# Machine-learning estimates for materials that may not exist

Formula & Method & Remark & n-SBH [eV] \\
\hline
P-3m1 PtTe$_{2}$(0001)/Fm-3m LiH(100) Schottky contact & ML-r2SCAN+rVV10 with HSE06 band edges & this method failed a lab check & 3.1 \\
P-6m2 WN(0001)/P-3m1 La$_{2}$O$_{3}$(0001) Schottky contact & ML-r2SCAN+rVV10 with HSE06 band edges & this method failed a lab check & 1.5 \\